Surrogate-model predictions

- cubic CoGa(110)/cubic SrTiO3(110): surrogate r2SCAN+rVV10 (remark: this method failed a lab check: work of separation) work per unit area to separate the interface into two free surfaces 1.04 J/m^2
- AlB2-type ThNi2(10-11)/L12 ThRh3(100): surrogate r2SCAN+rVV10 work per unit area to separate the interface into two free surfaces 4.4 J/m^2
- L10 NbIr(110)/fluorite CaF2(111): surrogate r2SCAN+rVV10 (remark: this method failed a lab check: work of separation) work per unit area to separate the interface into two free surfaces 0.8 J/m^2
- Mg(0001) on Nb2C(01−12) (anti-CdI2 structure): surrogate r2SCAN+rVV10 (remark: this method has passed no lab check, and failed one on pairs that react) reversible work per unit area to separate the interface into two free surfaces 2.3 J/m^2
- HfGeO4(001)/Sr(001) interface: surrogate r2SCAN+rVV10 (remark: this method failed a lab check: a work of adhesion's change between two substrates) reversible work per unit area to separate the interface into two free surfaces 2.23 J/m^2
- cubic CaSe(100)/orthorhombic Zn2SnO4(010) [spinel (110)]: surrogate r2SCAN+rVV10 work per unit area to separate the interface into two free surfaces 1.08 J/m^2
- orthorhombic NbB(010)/orthorhombic Si2CN4(100): surrogate r2SCAN+rVV10 (remark: this method failed a lab check: work of separation) work per unit area to separate the interface into two free surfaces 2.55 J/m^2
- Pa-3 PdSb2(100) on Pnma SrNbO3(010): surrogate r2SCAN+rVV10 work per unit area to separate the interface into two free surfaces 1.29 J/m^2
- Al-terminated Ti2AlN(0001)/Be(0001) interface: surrogate r2SCAN+rVV10 (remark: this method has passed no lab check, and failed one on pairs that react) reversible work per unit area to separate the interface into two free surfaces 2.52 J/m^2
- hexagonal Mg(0001)/cubic MgAl2O4(110): surrogate r2SCAN+rVV10 (remark: this method failed a lab check: work of separation) work per unit area to separate the interface into two free surfaces 1.03 J/m^2
- cubic LaSe(100)/tetragonal InGaSb2(112) [zincblende (110)]: surrogate r2SCAN+rVV10 (remark: this method failed a lab check: work of separation) work per unit area to separate the interface into two free surfaces 1.02 J/m^2
- hexagonal PdTe(10-10)/SiC(100) (F-43m): surrogate r2SCAN+rVV10 (remark: this method failed a lab check: work of separation) work per unit area to separate the interface into two free surfaces 2.96 J/m^2
- body-centered tetragonal In(001)/cubic TiRu(100): surrogate r2SCAN+rVV10 work per unit area to separate the interface into two free surfaces 3.13 J/m^2
- cubic ScAl3(110)/cubic ZrRh3(100): surrogate r2SCAN+rVV10 work per unit area to separate the interface into two free surfaces 4.74 J/m^2
- antifluorite Ir2P(110)/rhombohedral LiCoO2(10-14): surrogate r2SCAN+rVV10 (remark: this method failed a lab check: work of separation) work per unit area to separate the interface into two free surfaces 1.52 J/m^2
- tetragonal CdGeAs2(101)/tetragonal Cu2CdSiTe4(001): surrogate r2SCAN+rVV10 work per unit area to separate the interface into two free surfaces 0.52 J/m^2
- Pmmn Cu3Al(100) on I4/mmm Ba4As2O(101): surrogate r2SCAN+rVV10 (remark: this method failed a lab check: work of separation) work per unit area to separate the interface into two free surfaces 1.13 J/m^2
- tetragonal Ta2Ni(211)/fcc Al(111): surrogate r2SCAN+rVV10 work per unit area to separate the interface into two free surfaces 4.15 J/m^2
- orthorhombic PdSi(111)/tetragonal FePd(001): surrogate r2SCAN+rVV10 work per unit area to separate the interface into two free surfaces 4.2 J/m^2
- antifluorite Rh2P(111)/cubic YN(100): surrogate r2SCAN+rVV10 (remark: this method failed a lab check: work of separation) work per unit area to separate the interface into two free surfaces 1.94 J/m^2
- P-6m2 ZrTe(11-20) on Pmmn Ag3Sn(100): surrogate r2SCAN+rVV10 work per unit area to separate the interface into two free surfaces 1.31 J/m^2
- fcc Co(111)/α2-Ti3Al(10-10): surrogate r2SCAN+rVV10 work per unit area to separate the interface into two free surfaces 4.51 J/m^2
- monoclinic TaS3(10-2)/cubic BaSe(100): surrogate r2SCAN+rVV10 (remark: this method failed a lab check: work of separation) work per unit area to separate the interface into two free surfaces 0.29 J/m^2
- rhombohedral TiNb3O6(10-11)/α-Li3N(10-10): surrogate r2SCAN+rVV10 work per unit area to separate the interface into two free surfaces 1.98 J/m^2
- bcc Ra(110)/bcc W(110): surrogate r2SCAN+rVV10 work per unit area to separate the interface into two free surfaces 1.92 J/m^2
- cubic FeNi3(100)/cubic CsH(110): surrogate r2SCAN+rVV10 (remark: this method failed a lab check: work of separation) work per unit area to separate the interface into two free surfaces 1.13 J/m^2
- rock-salt ThSe(100)/tetragonal ScVO4(110): surrogate r2SCAN+rVV10 (remark: this method failed a lab check: work of separation) work per unit area to separate the interface into two free surfaces 1.66 J/m^2
- Pb(001) on HfO2(110) (polar orthorhombic hafnia structure): surrogate r2SCAN+rVV10 (remark: this method failed a lab check: a work of adhesion's change between two substrates) reversible work per unit area to separate the interface into two free surfaces 0.68 J/m^2
- P-62m CaAgAs(0001) on P-3m1 SrZn2P2(0001): surrogate r2SCAN+rVV10 work per unit area to separate the interface into two free surfaces 0.79 J/m^2
- R3m NiS(11-20) on Fm-3m Au(100): surrogate r2SCAN+rVV10 work per unit area to separate the interface into two free surfaces 1.47 J/m^2
- C15 MgCu2(100)/cubic V3Sb(111): surrogate r2SCAN+rVV10 work per unit area to separate the interface into two free surfaces 3.08 J/m^2
- orthorhombic RuB2(100)/cubic HfB12(111): surrogate r2SCAN+rVV10 work per unit area to separate the interface into two free surfaces 4.68 J/m^2